monoclinic InCl4 in C2/m by ML-r²SCAN+rVV10 → predicted band-gap energy 3.2 eV
tetragonal Hf4Zr3Cu3Te3Pd2O30 in P-4b2 by ML-r2SCAN → predicted band-gap energy 0.8 eV
monoclinic Na5GeAs3 in P2_1/c by ML-r²SCAN+rVV10 → predicted band-gap energy 1.0 eV
triclinic SrGd3YSi3O13 in P1 by ML-r2SCAN → predicted band-gap energy 4.7 eV